# Approximate values from a learned model for known or invented materials (not simulated directly)

We ran ML-r²SCAN on CdPd5Sb (Fmmm) and found that its estimated VBM–CBM gap is 0.00 eV.
We ran ML-r²SCAN on Fe8ZnTi7 (Pm-3m) and found that its estimated VBM–CBM gap is 0.00 eV.
When Cr2PdF9 (P321) is calculated with ML-r²SCAN, the estimated VBM–CBM gap is 0.78 eV.
When Ta3Cu3SnSe10 (R-3) is calculated with ML-r2SCAN+rVV10, the estimated VBM–CBM gap is 0.00 eV.